crystal, symmetry, functional, result
CuTmO3, No. 148, "ML-r2SCAN, without spin-orbit coupling, over all directions", electron effective mass 4.4 electron masses
Pd impurity in Al at T = 450 K, -, ML-r²SCAN, free energy of segregation to grain boundaries -0.39 eV